Estimates, from a fitted model

Columns: ML-estimated elastic constant C44 [GPa]; ML-estimated shear modulus [GPa]
Mn2.43Fe0.47Ca0.12Al1.95Ga0.03Si3O12 = 96, 96
Ca₅₄Mn₂₃Al₂₃ = 23.2, 20.2
F₂ = 1.66, 3.52
B2Ti2O7 = 49.4, 64
Nb4.7Co8.3 = 107, 96
Li₁₅CaIn₁₂ = 29.0, 22.2
NbMn = 79, 90
ordered K₁.₅Li₀.₅CrO₄ = 13.3, 14.1
Y₀.₉₇Ho₀.₀₃ = 24.6, 25.1
ordered Ba₀.₅Sr₀.₅MnS₂ = 22.6, 25.6
Co₀.₈Hg₀.₂Fe₂O₄ = 72, 57
Ge₀.₇₂Sn₀.₂₈ = 45.9, 37.1
Sn₀.₈Ni₀.₃₇₉₂Co₅.₉₄₀₈Re₀.₈₈ = 105, 84
Rb₂LaAgCl₆ = 5.8, 8.6
Co₀.₂Fe₀.₈ = 118, 78
Rb₀.₀₆Cs₁.₉₄OsBr₆ = 6.6, 5.6
TmP = 49.7, 66
K₃Ba₅Ni₃F₁₉ = 23.3, 28.6
Zn₃Bi₄O₉ = 37.0, 33.7
SrRuF₆ = 26.8, 24.3
Al0.8Co5.056Rh1.264Ta0.88 = 148, 106
SmRu₃ = 38.3, 42.3
Sm₃Mn₂Cl₁₃ = 13.7, 14.0
CeGaCo = 35.3, 33.6
Ti₀.₁₅V₀.₈₅ = 44.2, 43.2
Cr1.76Ga0.24O3 = 117, 107
Ho1.92In0.08O7Ti2 = 97, 100
I4/mcm Ge3Pd5 = 51, 41.0
NdCoB = 23.5, 38.9
erbium niobate (I4₁/amd, no. 141) = 48.5, 62
Mo₀.₃₂Ti₀.₆₈ (Im-3m, no. 229) = 34.1, 36.8